- Ba4Ce6Nd6N13O13 (C2/m): ML-r2SCAN meta-GGA interband part of Im ε(ω) at a photon energy of 3 eV 2.9
- CuU2Te4 (Fd-3m): ML-r2SCAN meta-GGA interband part of Im ε(ω) at a photon energy of 3 eV 9
- Hf2TiNbN4 (#200): ML-r2SCAN meta-GGA interband part of Im ε(ω) at a photon energy of 3 eV 2.6
- SrLaGa2FePt4 (P-3m1): ML-r2SCAN meta-GGA interband part of Im ε(ω) at a photon energy of 3 eV 10
- ScTi2NiIr2Mg3 (#38): ML-r2SCAN meta-GGA interband part of Im ε(ω) at a photon energy of 3 eV 16
- Rh2PdGa3 (#194): ML-r2SCAN meta-GGA interband part of Im ε(ω) at a photon energy of 3 eV 10
- Ta2WB6 (#191): ML-r2SCAN meta-GGA interband part of Im ε(ω) at a photon energy of 3 eV 9
- YPdScSi2 (#65): ML-r2SCAN meta-GGA interband part of Im ε(ω) at a photon energy of 3 eV 12
- niobium diphosphide (NbP2) (#62): ML-r2SCAN meta-GGA interband part of Im ε(ω) at a photon energy of 3 eV 19
- LaRh6In (#25): ML-r2SCAN meta-GGA interband part of Im ε(ω) at a photon energy of 3 eV 15
- Rh4Zn3Sn (#229): ML-r2SCAN meta-GGA interband part of Im ε(ω) at a photon energy of 3 eV 12
- Nb4Cr2C3P3 (#15): ML-r2SCAN meta-GGA interband part of Im ε(ω) at a photon energy of 3 eV 15